{"compound": "KRb3ZnNi3F12", "space_group": "Cmmm", "method": "ML-r2SCAN+U and HSE06", "static relative permittivity": 6.7}
{"compound": "SrGa2O4", "space_group": "Cccm", "method": "ML-r2SCAN and r2SCAN+rVV10", "static relative permittivity": 9.0}
{"compound": "FrHg5H11", "space_group": "C2/m", "method": "ML-r2SCAN and r2SCAN+rVV10", "static relative permittivity": 9.9}
{"compound": "RhNb8Mo3O32", "space_group": "P1", "method": "ML-DFT-r2SCAN", "static relative permittivity": 42.3}
{"compound": "Ca5V2O10", "space_group": "P21", "method": "ML-r2SCANh", "static relative permittivity": 12.3}
{"compound": "YIrSeO2", "space_group": "Pnma", "method": "ML-HSE06+D3", "static relative permittivity": 18.2}
{"compound": "LiCl·H2O", "space_group": "Cmcm", "method": "ML-DFT-r2SCAN", "static relative permittivity": 8.2}
{"compound": "LaGe3P12At3", "space_group": "Pm", "method": "ML-DFT-r2SCAN", "static relative permittivity": 13.0}